crystal; symmetry; system; functional; remark; result
TiNiIr4Pt14; Pm; (001) surface; ML-r2SCAN meta-GGA; -; surface energy γ 1.76 J m⁻²
UTa₃Nb₂V₅Ru₅; P4̄2m, #111; -; ML-r2SCAN meta-GGA; -; modulus of rigidity 92 GPa
Hf2WO7; P-1; -; ML-HSE06 hybrid DFT; -; predicted band gap Eg 3.97 eV
GeMoTe₆; C2/m, #12; (100) face; ML-r2SCAN+D4; -; work function φ 4.72 eV
Mo₂B/InGaP₂(001); -; -; ML-r2SCAN with HSE06 band edges; this method failed a lab check; n-type Schottky barrier 0.77 eV
Sm₂MgMnS₆; P2₁/c, #14; -; ML-HSE06 hybrid DFT; -; formation energy per atom -1.65 eV per atom
MnPt₆Cu; Fm3̄m, #225; (100) face; ML-r2SCAN meta-GGA; -; surface energy γ 2.06 J m⁻²
Al5Si5Ni8; C2221; -; ML-r2SCAN+rVV10; -; ωp 3.39 eV
amorphous Na89Bi11 oxynitride with 22% N; -; -; ML-r2SCAN with HSE06's shift; "a learned potential made the glass; this method failed a lab check"; predicted optical band gap (Tauc) 2.30 eV
HoHf₂ScAu₂; I4̄, #82; -; ML-r2SCAN meta-GGA; -; ωp 1.89 eV
Ru₂AgZn₉; P4/mmm, #123; -; ML-r2SCAN meta-GGA; -; ωp 4.36 eV
La₃Ga₈; Immm, #71; (105) face; ML-r2SCAN meta-GGA; -; work function φ 3.76 eV
MgTi₄C₂N₃; R3̄m, #166; (112̄0) face; an ML model of the study of adsorption in HSE06+D4 (starting from r2SCAN's structures); -; ΔE_H* (HSE06+D4) -1.08 eV
Ag₄Au₅In; P4/mmm, #123; -; ML-r2SCAN meta-GGA; -; predicted band gap Eg 0.00 eV
Y₄Ta₃B; Pmmm, #47; (121) face; ML-r2SCAN meta-GGA; -; surface energy γ 1.19 J m⁻²
Ba₂Zr₇O₁₆; R3̄, #148; -; ML-r2SCAN meta-GGA; -; average lattice thermal conductivity κL at room temperature without isotope scattering (Boltzmann transport equation, r2SCAN) 5.1 W m⁻¹ K⁻¹